Values estimated by a neural network (not calculations)

AgMgZnInTe4 (I-4) was studied in ML-HSE06, where its electronic permittivity equals 7.15. CdZn4Te5 (P3m1, #156) was studied in ML-HSE06, where its electronic permittivity equals 7.15.